crystal & theory & remark & ideal work of separation (W$_{sep}$) [J/m2] \\
\hline
CaPtO$_3$(110)/GeSe(100) interface & ML-r²SCAN+rVV10 & this method failed a lab check & 1.7 \\
Fm-3m PbSe(100) on R-3m RbYS2(10-14) & ML-r²SCAN+rVV10 & this method failed a lab check & 0.6 \\
P63/mmc Nb4AlC3(0001) on R-3m Pt2Te3(0001) & ML-r²SCAN+rVV10 & this method failed a lab check & 2.1 \\
GeF$_2$(100)/ZrMo$_2$(110) interface, fit 2 & ML-r²SCAN+rVV10 & this method failed a lab check & 3.0 \\
NdPt$_2$(110)/AlSb(100) interface & ML-r²SCAN+rVV10 & this method failed a lab check & 2.5 \\
K$_2$PtS$_2$(001)/CoPt(001) interface & ML-r²SCAN+rVV10 & this method failed a lab check & 0.7 \\
NiSb$_2$(101)/CuGaSe$_2$(110) interface & ML-r²SCAN+rVV10 & this method failed a lab check & 0.7 \\
BaCl$_2$(100)/ThS$_2$(011) interface & ML-r²SCAN+rVV10 & this method failed a lab check & 0.7 \\
NbAs(101)/Pd(111) interface & ML-r²SCAN+rVV10 & this method failed a lab check & 3.6 \\
AlP(110)/InGaO$_3$(11$\bar{2}$0) interface & ML-r²SCAN+rVV10 & this method failed a lab check & 1.8 \\
I41/amd ZrSiO4(100) on Fm-3m NdN(100) & ML-r²SCAN+rVV10 & this method failed a lab check & 1.0 \\
ThOS(001)/La$_2$Zr$_2$O$_7$(110) interface & ML-r²SCAN+rVV10 & this method failed a lab check & 0.6 \\